# Predictions of a model fitted to DFT for known or invented materials (not calculations)

formula  method  remark  volumetric mass density [g/cm3]
a-Zr0.33Si0.31Nb0.21Mg0.15O1.96  ML-r2SCAN+rVV10  a learned potential made the glass  4.0
a-Hf0.38Y0.23La0.2Al0.19O1.69  ML-r2SCAN+rVV10  a learned potential made the glass  6.8
a-Zn0.83Sn0.11Ga0.06O1.14  ML-r2SCAN+rVV10  a learned potential made the glass  5.7
amorphous yttrium silicon oxynitride (Si/(Y+Si) = 0.39, N/(N+O) = 0.5)  ML-r2SCAN+rVV10  a learned potential made the glass  4.5